ML-DFT (r2SCAN) gives Ca2NiCu3As4 in P-4m2 a colour CIELAB (L*) of 67.
ML-DFT (r2SCAN) predicts that PtSb6Ga2 in C2/m has a colour CIELAB (L*) of 81.
ML-DFT (r2SCAN) gives Ba2Rh4Pt5 in Cmcm a colour CIELAB (L*) of 83.
ML-DFT (r2SCAN) predicts that Ti4Ni2GeAs4Se in P2/m has a colour CIELAB (L*) of 74.